Neural-network predictions for real and hypothetical materials.

compound; space group; system; method; remark; result
HoZnPO; R-3m; Cu on Zn's site; an ML model of the study of a defect (r2SCAN, against HSE06's band edges); further charges may be stable; defect formation energy at mid-gap under the most favorable growth conditions -0.5 eV
Ge2H2S3; Pnma; N on S's site; an ML model of the study of a defect (r2SCAN+rVV10, against HSE06's band edges); further charges may be stable; defect formation energy at mid-gap under the most favorable growth conditions 2.3 eV
AlGaS3; Cmc21; Ga_i defect, under the most favorable growth conditions for the defect; ML-r2SCAN+rVV10 with HSE06 band edges; further charges may be stable; defect formation energy at mid-gap 1.6 eV
MgCd2ZnSe4; I-4; H_i defect, under the most favorable growth conditions for the defect; ML-r2SCAN+rVV10 with HSE06 band edges; further charges may be stable; defect formation energy at mid-gap 1.7 eV